Surrogate-model predictions

{"compound": "wurtzite AlN", "space_group": "P63mc", "system": "Fe_Al-Ta_Al pair", "method": "surrogate HSE06", "binding energy at E_F = the conduction band's bottom [eV]": 0.4}
{"compound": "wurtzite ZnO", "space_group": "P63mc", "system": "nearest-neighbor pair of a fluorine interstitial and a copper atom occupying a zinc site", "method": "estimated HSE06", "binding energy of the neutral pair [eV]": 0.49}
{"compound": "m-HfO2", "system": "P_O substitution paired with an extra, interstitial H atom", "method": "ML-predicted HSE06", "binding energy evaluated at the host's own trapped hole's level [eV]": -1.3}
{"compound": "BN", "space_group": "F-43m", "system": "nearest-neighbour pair of an extra F atom between lattice sites and the Si_B substitutional defect", "method": "ML-HSE06", "reaction energy gain for Si_B(+1) + F_i(-1) → Si_B–F_i(0) [eV]": 1.28}
{"compound": "quartz (SiO2)", "space_group": "P3221", "system": "Br on O's site next to Mg on Si's site", "method": "ML-predicted HSE06", "binding energy (positive if they attract) (between neutral defects) [eV]": 6.61}
{"compound": "rock-salt MgO", "system": "nearest-neighbour pair of the K_i defect and the Ti_Mg substitutional defect", "method": "ML-estimated HSE06", "binding energy at E_F = the conduction band's bottom [eV]": 0.47}
{"compound": "diamond-cubic Ge", "system": "F interstitial next to a single Ni interstitial", "method": "estimated HSE06", "binding energy (positive if they attract) (F_i(+1) + Ni_i(0) → F_i–Ni_i(+1)) [eV]": 0.21}
{"compound": "β-Si3N4", "space_group": "P63/m", "system": "B occupying one Si site and Zr at a site normally held by Si side by side", "method": "ML-HSE06", "binding energy of the -3 complex [eV]": -0.56}